Estimated by a model fitted to DFT

alpha-quartz O$_{2}$Si, (P$_{O}$ + Fe$_{Si}$) complex by estimated HSE06 hybrid DFT (remark: shallow levels aren't counted) => transition level above valence band (+2/+1) 1.21 eV
monoclinic HfO$_{2}$, (F$_{i}$ + Cu$_{i}$) complex by ML-HSE06 hybrid DFT => binding energy (positive if they attract) (Cu_i(+1) + F_i(-1) → Cu_i–F_i(0)) 0.64 eV
Si, (Sn$_{Si}$ + Mg$_{Si}$) complex by estimated HSE06 hybrid DFT => binding energy (positive if they attract) (Mg_Si(-2) + Sn_Si(0) → Mg_Si–Sn_Si(-2)) -0.03 eV
GaN, (Y$_{Ga}$ + C$_{Ga}$) complex by ML-estimated HSE06 hybrid DFT => binding energy (positive if they attract) (C_Ga(+1) + Y_Ga(0) + e⁻ → C_Ga–Y_Ga(0)) 0.75 eV
4H-CSi, (Sn$_{Si}$ + Mg$_{Si}$) complex by surrogate HSE06 hybrid DFT (remark: shallow levels aren't counted) => transition level below conduction band (+1/0) 2.87 eV
corundum (Al$_{2}$O$_{3}$), (H$_{i}$ + Cl$_{i}$) complex by surrogate HSE06 hybrid DFT => binding energy (positive if they attract) (Cl_i(+2) + H_i(+1) → Cl_i–H_i(+3)) -0.2 eV
zinc-blende GaAs (F-43m), F on As's site next to Zr on Ga's site by estimated HSE06 hybrid DFT => binding energy (positive if they attract) (F_As(-2) + Zr_Ga(+1) → F_As–Zr_Ga(-1)) 1.57 eV
zinc-blende InP (F-43m), Sc on In's site next to Ti on In's site by surrogate HSE06 hybrid DFT => binding energy (positive if they attract) (Sc_In(0) + Ti_In(+1) → Sc_In–Ti_In(+1)) 0.01 eV
AlN, (Te$_{N}$ + C$_{N}$) complex by surrogate HSE06 hybrid DFT => binding energy (positive if they attract) (C_N(+1) + Te_N(+3) → C_N–Te_N(+4)) 1.09 eV
beta-N$_{4}$Si$_{3}$, (V$_{Si}$ + Ba$_{Si}$) complex by ML-predicted HSE06 hybrid DFT => binding energy (positive if they attract) (Ba_Si(0) + v_Si(-2) → Ba_Si–v_Si(-2)) 3.39 eV
Ge, vanadium in an interstitial position next to gold at a substitutional site by estimated HSE06 hybrid DFT => binding energy (positive if they attract) (Au_Ge(-1) + vanadium_i(+2) → Au_Ge–vanadium_i(+1)) 1.27 eV
wurtzite BeO (P63mc), Ca on Be's site next to a vacancy of Be by estimated HSE06 hybrid DFT (remark: shallow levels aren't counted) => transition level above valence band (+2/+1) 0.21 eV